Estimates, from a fitted model

ML-estimated elastic constant c11 [GPa]:
YbGe2Au2: 135
PbSn6S8: 57
Ti2Pt0.7Co0.3Ru: 305
Gd0.3Ce0.7Ni3: 190
Ba2Mn0.85Ca0.15Ag1.86S2O2: 118
In3V0.8Pd1.2 (space group P-3m1): 146
Mn3Ga2(SiO4)3: 292
Nb0.24Mo0.76 (space group Im-3m): 428
LiCo0.06Mn1.94O4: 175
CeGa2Pt2: 166
Tl0.99Sn0.01: 39.3
Sb7Pt3: 215
Rb2TbAgCl6: 44.2
Sc0.62V0.38 (space group Im-3m): 99
Fe2Ge (space group P63/mmc): 216
Cr3Sn: 189
RuP1.9Ge0.1: 340
Ni0.95Co0.05 (space group Fm-3m): 263
LiTlO2: 144
Tb2Mn2Se7O22: 85
PrVBi4O10: 116
LaCl1.5Br1.5 (space group P63/m): 60
Ge0.74Sn0.26 (space group P63/mmc): 112
LiBrO3: 67